Task: estimate the ML-r²SCAN result for La2O3 [P2_1/c].
Answer: ΔEf -3.67 eV atom⁻¹

Q: What does ML-r²SCAN+rVV10 give for the (101) surface of Rb2Sc2Bi2O7 [I4/mcm]?
A: The ionization potential (IP) is 4.59 eV.

Task: estimate the ML-r²SCAN result for a (001) slab of Hf4Se3S2 [C2/m].
Answer: γ_surf 0.45 J/m2

Task: estimate the ML-r²SCAN result for Mg8ScTa4NbN12 [Ima2].
Answer: unscreened plasma frequency 2.30 eV

Task: estimate the ML-r²SCAN result for Cu2HgTe4 [C2/m].
Answer: predicted Eg 0.00 eV

Q: What does ML-r²SCAN give for a (112) slab of SrPtGe2 [Immm]?
A: The work function Φ is 3.58 eV.

Task: estimate the ML-r²SCAN+rVV10 with HSE06 band edges result for a Re (0001)/ZnGa2O4 (001) stack.
Answer: barrier height ΦBn 0.96 eV

Task: estimate the ML-r²SCAN+rVV10 with HSE06 band edges result for a selenium-site vacancy in Ba2TeSe2 [I4/mmm] (remark: further charges may be stable).
Answer: (-/0) CTL above the VBM 1.52 eV

Q: What does ML-r²SCAN give for CdBaO2 [Pna2_1]?
A: The compression modulus is 68 GPa.

Q: What does ML-r²SCAN+rVV10 give for Pb(001) on NaF(001) (rock salt structure) (remark: this method failed a lab check)?
A: The ideal work of separation (W_sep) is 0.22 J/m2.

Q: What does ML-r²SCAN with HSE06 band edges give for the interface between VCoSi and GaN (0001) (remark: this method failed a lab check)?
A: The barrier height ΦBn is 0.58 eV.

Task: estimate the ML-r²SCAN result for Lu2BaO [P4/nmm].
Answer: ΔEf -1.48 eV atom⁻¹

Task: estimate the ML-r²SCAN+rVV10 result for Zn3Sb2P4 [Pc].
Answer: mh 0.38 m0

Q: What does ML-r²SCAN+rVV10 give for the Bi2O2Se (101)/PtSi (011) interface, lattice match 2 (remark: this method failed a lab check)?
A: The separation work is 1.47 J/m2.

Q: What does ML-r²SCAN give for Mn3AlGa2Fe5Ni3 [P6/mmm]?
A: The unscreened plasma frequency is 4.14 eV.

Task: estimate the ML-r²SCAN with HSE06 band edges result for the interface between VSn2 and AlN (10-10) (remark: this method failed a lab check).
Answer: barrier height ΦBn 2.37 eV